These calculated values have been blurred a little, so none is exact

1. alpha-Al2O3 (R-3c), one Ca atom in place of a host Al atom and substitutional Mg on the Al site side by side: approximate HSE06 (remark: the host may rearrange around Ca_Al–Mg_Al(+1)) transition level above valence band (+1/0) 0.93 eV